Machine-learning estimates for known or invented materials:

Task: estimate the ML-r2SCAN with HSE06's shift result for AlSiPMgOx glass (Al:Si:P:Mg = 29:29:24:18) (remark: a learned potential made the glass; this method failed a lab check).
Answer: estimated Tauc gap 6.70 eV

Task: estimate the ML-DFT-r2SCAN result for V5Mo2Cr2 [P-1].
Answer: bulk modulus 163 GPa

Task: estimate the ML-r2SCAN+rVV10 result for TaSiN2H [#156].
Answer: electron effective mass 0.62 m_e

Task: estimate the ML-DFT-r2SCAN result for the (103) surface of Nb5Pd4Pt [P4/mmm].
Answer: adsorption energy of CH3 by r2SCAN -0.16 eV

Q: What does ML-r2SCAN+rVV10 give for SiInOx glass (Si:In = 70:30) (remark: a learned potential made the glass)?
A: The density is 3.48 g/cm³.

Q: What does ML-DFT-r2SCAN give for crystalline Pd3NbN4 on amorphous HfO2 (remark: a learned potential made the glass)?
A: The unrelaxed work of separation is 1.76 J/m².

Task: estimate the ML-r2SCAN+U+rVV10 result for NH4NiAsO4·H2O [#31] (remark: without LO-TO splitting).
Answer: highest zone-center phonon 3614 cm-1

Q: What does an ML model of a dielectric-dependent hybrid with spin–orbit coupling give for the β-(In0.75Ga0.25)2O3/β-Al1.5In0.25Ga0.25O3 heterojunction on a (010) β-Ga2O3 substrate (remark: this method failed a lab check)?
A: The hole barrier from the first layer into the second is 0.46 eV.

Q: What does ML-r2SCAN+rVV10 give for Fe–Al–Te glass (31 at.% Fe, 6 at.% Al and 63 at.% Te) (remark: a learned potential made the glass)?
A: The Young's modulus is 27.0 GPa.

Task: estimate the ML-r2SCAN with hybrid band edges result for the InGaAs2/amorphous Zr0.8Ge0.2O2 interface (remark: a learned potential made the glass; this method failed a lab check).
Answer: electron barrier 2.45 eV

Task: estimate the ML-r2SCAN+rVV10 result for single-layer PdSe2/WSi2 (110).
Answer: unrelaxed work of separation 2.38 J/m²

Q: What does ML-DFT-r2SCAN give for InBe4As3 [#166]?
A: The bulk modulus is 64 GPa.

Task: estimate the ML-DFT-r2SCAN result for the (0001) surface of Cd2Ba3As2Se2 [#166].
Answer: ionization potential 4.64 eV

Q: What does an ML model of a learned potential give for amorphous Si52Mg26La13Ti9 oxide?
A: The density is 3.17 g/cm³.

Task: estimate the ML-DFT-r2SCAN result for Y3Cu4Au2 [C2/m].
Answer: formation energy -0.48 eV/atom

Task: estimate the ML-r2SCAN+rVV10 result for UAg2Ca2S6 [#12].
Answer: electron effective mass 18.6 m_e

Q: What does ML-DFT-r2SCAN give for InRhSb2 [#194]?
A: The resistivity at 300 K is 41.8 μΩ cm.

Task: estimate the ML-DFT-r2SCAN result for Sn3Pt2AgIn3 [P-62m].
Answer: plasma frequency 5.20 eV

Q: What does ML-r2SCAN+rVV10 give for SnBa4I4 [#12]?
A: The estimated band gap is 0.35 eV.

Q: What does ML-r2SCAN+rVV10 give for VRh3 (100) with a ZrH2 (101) overlayer (remark: this method failed a lab check)?
A: The work of separation is 3.88 J/m².

Q: What does ML-r2SCAN+rVV10 give for single-layer HfSe2/1T-TaSe2?
A: The unrelaxed work of separation is 0.26 J/m².

Q: What does ML-DFT-r2SCAN give for NiB in contact with Ga2AsP (110)?
A: The interface energy is 0.96 J/m².

Q: What does ML-r2SCAN+rVV10 give for Sb–P–S glass (27 at.% Sb, 24 at.% P and 49 at.% S) (remark: a learned potential made the glass)?
A: The formation energy is -0.12 eV/atom.

Q: What does ML-r2SCAN+rVV10 with HSE06 band edges give for single-layer SnSe/Ta2Se (remark: this method failed a lab check)?
A: The electron barrier is 0.63 eV.

Q: What does ML-r2SCAN with HSE06 band edges give for Ti2Ga3 in contact with AlN (0001) (remark: this method failed a lab check)?
A: The electron barrier is 2.59 eV.

Q: What does ML-DFT-r2SCAN give for Be3ScAs3 [#148]?
A: The estimated band gap is 0.31 eV.

Q: What does ML-r2SCAN+rVV10 with HSE06 band edges give for Pt3Sn(111) on YF3(001) (β-YF3 structure)?
A: The electron barrier is 4.96 eV.

Task: estimate the ML-HSE06 with spin–orbit coupling result for the InGaAs (56.25% In)/Zn0.8125Cd0.1875S0.25Se0.75 heterojunction on a (001) In0.75Al0.25As substrate (remark: this method failed a lab check).
Answer: electron barrier from the first layer into the second 0.53 eV

Q: What does ML-r2SCAN with HSE06 band edges give for YAu in contact with Si (110) (remark: this method failed a lab check)?
A: The electron barrier is 0.40 eV.

Task: estimate the ML-r2SCAN+U result for the (131) surface of NiBa2O3 [#12] (from the bulk band edges).
Answer: ionization potential 3.62 eV

Task: estimate the ML model of a dielectric-dependent hybrid with spin–orbit coupling result for the β-Al0.5In0.25Ga1.25O3/β-AlIn0.25Ga0.75O3 heterojunction on a (010) β-Ga2O3 substrate (remark: this method failed a lab check).
Answer: hole barrier from the first layer into the second 0.18 eV

Q: What does ML-r2SCAN+rVV10 give for TaSn2F9 [#198]?
A: The shear modulus is 10.6 GPa.